At the ML-r2SCAN level, La6Nb2Mo8O35 (space group P21/c) shows a shear modulus of 35.4 GPa. According to ML-r²SCAN+U, AgNaXeO2 (space group P21/c, no. 14) has a shear modulus of 13.1 GPa.